Neural-network predictions:

[an ML model of the study of adsorption in HSE06+D4 (starting from r2SCAN's structures)] RuWVAgO8 in P-1, #2, (10-1) surface plane: HSE06-D4 adsorption energy of NH3 = -1.53 eV
[ML-RPBE] Ga2InPd2 in P-3m1, #164, (10-13) surface plane: energy of adsorption of OH (GGA-RPBE) = -0.06 eV
[an ML model of the study of adsorption in HSE06+D4 (starting from r2SCAN's structures)] Mn7P4 in P-6m2, #187, (10-11) surface plane: S adsorption energy (HSE06+D4) = -2.29 eV
[an ML model of the study of adsorption in HSE06+D4 (starting from r2SCAN's structures)] ZnGeAs2 in I-42d, (102) surface: HSE06-D4 adsorption energy of CO = -0.47 eV
[ML-r2SCAN] Y4NCl5 in C2/m, #12, (010) surface plane: meta-GGA (r2SCAN) adsorption energy for *H = -0.48 eV
[an ML model of the study of adsorption in HSE06+D4 (starting from r2SCAN's structures)] Li2SiSe3 in Cmc21, #36, (100) surface plane: S adsorption energy (HSE06+D4) = 0.86 eV
[an ML model of the study of adsorption in HSE06+D4 (starting from r2SCAN's structures)] W2Rh2LaAcO12 in R3m, #160, (10-14) surface plane: HSE06-D4 adsorption energy of H2O = -1.82 eV
[ML-RPBE] Pd9Cr2Sc in P4/mmm, #123, (112) surface plane: energy of adsorption of CO (GGA-RPBE) = -1.57 eV
[ML-RPBE] ordered ZrGe0.75Sn0.25 in Pmm2, #25, (001) surface plane: ΔE_N (RPBE) = -0.40 eV
[ML-r2SCAN] SnLi2BaSi2 in Pmmn, #59, (101) surface plane: meta-GGA (r2SCAN) adsorption energy for *Cl = -2.30 eV
[ML-RPBE] Ga2AuMg6 in P-62m, #189, (10-10) surface plane: ΔE_H (RPBE) = -0.15 eV
[ML-RPBE] Sr4Ga3Pa in Pmm2, (001) surface: ΔE_N (RPBE) = -0.95 eV
[ML-BEEF-vdW, on RPBE's structures] CuSnO3 in Ibca, (111) surface: S adsorption energy (BEEF-vdW) = 0.30 eV
[ML-RPBE] Ru7TiO16 in Immm, #71, (100) surface plane: ΔE_H (RPBE) = -0.92 eV
[an ML model of the study of adsorption in HSE06+D4 (starting from r2SCAN's structures)] Rh2TiHf2Ac4O15 in Cm, #8, (100) surface plane: H adsorption energy (HSE06+D4) = -0.78 eV
[ML-r2SCAN] AgZr5Sb3 in P63/mcm, #193, (10-12) surface plane: r²SCAN adsorption energy of NH3 = -1.34 eV
[an ML model of the study of adsorption in HSE06 (starting from r2SCAN+rVV10's structures)] Cd3Al3Sb3Te2Se in P-42c, #112, (101) surface plane: E_ads(H) from HSE06 = 0.39 eV
[ML-r2SCAN] Pb2Ni2LaCa in P-3m1, #164, (10-10) surface plane: meta-GGA (r2SCAN) adsorption energy for *H = -0.72 eV
[ML-RPBE] K2HfSeO6 in P-31c, (0001) surface: ΔE_C (RPBE) = 4.54 eV
[an ML model of the study of adsorption in HSE06 (starting from r2SCAN's structures)] CdRb4Ge2S7 in Cc, #9, (010) surface plane: E_ads(H) from HSE06 = 0.65 eV
[an ML model of the study of adsorption in HSE06 (starting from r2SCAN's structures)] InCu12Sn in P-3, (0001) surface: E_ads(Cl) from HSE06 = -0.77 eV
[ML-RPBE] La8Rb3S12 in P2/m, #10, (10-1) surface plane: energy of adsorption of H2O (GGA-RPBE) = -0.60 eV
[ML-r2SCAN] ScNi2Y2 in Immm, #71, (001) surface plane: meta-GGA (r2SCAN) adsorption energy for *H = -0.81 eV
[ML-r2SCAN] Mg29Hf6GaN4 in P2/m, (001) surface: meta-GGA (r2SCAN) adsorption energy for *H = -0.21 eV